Approximate values from a learned model for real and hypothetical materials (not simulated directly).

We ran ML-HSE06+SOC on the GaAsP (18.75% P)/ZnSeTe (25% Te) heterojunction, coherently strained to (001)-oriented GaAs (remark: this method failed a lab check) and found that its electron barrier from the first layer into the second is 0.09 eV.